Values estimated by a neural network for materials that may not exist (not first-principles results):

crystal & symmetry & system & functional & remark & result \\
\hline
gadolinium oxide bromide & #129 & - & ML-r²SCAN and r²SCAN+rVV10 & - & high-frequency dielectric constant 4.20 \\
As2SeO6 bilayer & - & - & ML-r²SCAN+rVV10 & this method failed a lab check & interlayer separation energy 0.372 J m⁻² \\
C10H8MnN6O4Po2 & #2 & - & ML-r²SCAN+rVV10 & - & B0 17.5 GPa \\
RhSi3TiZr & #156 & - & ML-r²SCAN & - & resistivity ρ at 300 K 56 μΩ·cm \\
O4SSr2W & #14 & - & ML-r²SCAN & - & effective mass of holes 1.77 m_e \\
amorphous Zr63Hf20Ni17 oxynitride with 39% N & - & - & ML-r²SCAN+rVV10 & a learned potential made the glass & Young's modulus of elasticity 147 GPa \\
alpha-strontium metatantalate & - & Sr diffusing interstitially, ion charge: 2, path: the easiest & ML-r²SCAN on a learned potential's paths & - & migration barrier 3.77 eV \\
AlBe4KN4 & #59 & (201) surface & ML-r²SCAN & - & surface formation energy 1.10 J m⁻² \\
1L MoS2/TiS2 & - & - & ML-r²SCAN+rVV10 with HSE06 band edges & this method failed a lab check & n-type Schottky barrier height 1.61 eV \\
Ag3In4Mo8Nb6 & #166 & - & ML-r²SCAN, from the Fermi surface & - & mean free-carrier plasma frequency ωpl 2.73 eV \\
Pb2ZrReO6 & C2/m & (001) surface & ML-r²SCAN & - & surface formation energy 0.97 J m⁻² \\
strontium monoxide & #225 & (100) surface & ML-RPBE & - & N adsorption energy (RPBE) 2.74 eV \\
HgP4Se20V4 & #2 & - & ML-HSE06 & - & estimated band gap 1.59 eV \\
amorphous MoSiB (atomic ratio Mo:Si:B = 72:4:24) & - & - & ML-r²SCAN & a learned potential made the glass & density 8.97 g/cm3 \\
LaY3 & #123 & - & ML-r²SCAN & - & plasma energy 2.86 eV \\
YZn(100)/cubic ZnS(110) & - & - & ML-r²SCAN+rVV10 with HSE06 band edges & this method failed a lab check & n-type Schottky barrier height 1.02 eV \\
β-Al1.25In0.5Ga0.25O3/β-In0.5Al0.5GaO3 interface on β-Al0.75In0.25GaO3(010) & - & - & an ML model of a dielectric-dependent hybrid + spin-orbit coupling & this method failed a lab check & CBO (β-Al0.5In0.5GaO3 relative to β-Al1.25In0.5Ga0.25O3) -0.51 eV \\
Ga0.1875In0.8125As/Hg0.6875Mg0.3125S0.25Se0.75 interface on In0.1875Al0.8125As(001) & - & - & ML-HSE06 + spin-orbit coupling & this method failed a lab check & VBO (In0.8125Ga0.1875As relative to Hg0.6875Mg0.3125S0.25Se0.75) 0.66 eV \\
MgMn3O9Zn2 & #1 & (001) surface, from the bulk band edges & ML-HSE06 & - & ionization potential 7.44 eV \\
As2CaCs2Mg & #115 & - & ML-r²SCAN+rVV10 & - & B0 25.1 GPa \\
AsBeSb & #92 & Sb diffusing interstitially, ion charge: 2, path: the easiest & ML-r²SCAN on a learned potential's paths & - & migration barrier 0.37 eV \\
1L GaS/Fe(110) & - & - & ML-r²SCAN+rVV10 & - & unrelaxed work of separation W_sep 1.14 J m⁻² \\
PdSn4 on BAs(001) & - & - & ML-r²SCAN with HSE06 band edges & this method failed a lab check & n-type Schottky barrier height 1.32 eV \\
Ca2LaO8Rh2Sc & #6 & - & ML-r²SCAN & - & B0 173 GPa \\
La2Ga5As5 & C2/m & - & ML-r²SCAN+rVV10 & - & plasma energy 1.87 eV \\
CdCu2P8 & #14 & (001) surface, from the bulk band edges & ML-r²SCAN & - & ionization potential 4.72 eV \\
Am2Be4CO13Si2 & #2 & - & ML-r²SCAN, quasi-harmonic to first order & - & r²SCAN orientation-averaged coefficient of linear thermal expansion at 300 K 5.7 10⁻⁶/K \\
Zn2NCl & R-3m & - & ML-r²SCAN+rVV10 & - & formation enthalpy -0.58 eV/atom \\
Ag2BInS4 & #82 & - & ML-G0W0 with spin-orbit coupling & - & estimated band gap 2.21 eV \\
Ag31Cu(SO4)8Te8 & P1 & (1-10) surface & ML-r²SCAN & - & surface formation energy 0.33 J m⁻² \\
K5PaPbSe6 & C2/m & - & ML-HSE06 & - & estimated band gap 2.53 eV \\
amorphous InGeSeO (atomic ratio In:Ge:Se:O = 6:8:55:31) & - & - & ML-r²SCAN with HSE06's shift & a learned potential made the glass; this method failed a lab check & estimated E_Tauc 2.24 eV \\